Within ML-DFT-r2SCAN, ZnIn2TiN4 in I-42m is found to have an electron effective mass m* of 0.236 m_e.
orthorhombic NaBaMg2Cl7 in No. 74 was studied in ML-r2SCAN+rVV10, where its electron effective mass m* equals 0.48 m_e.
Within ML-r2SCAN+rVV10, triclinic Si3H14FInN2O6V2 in No. 2 is found to have an electron effective mass m* of 14.7 m_e.
orthorhombic CsLiY2O4 in No. 63 was studied in ML-DFT-r2SCAN, where its electron effective mass m* equals 0.75 m_e.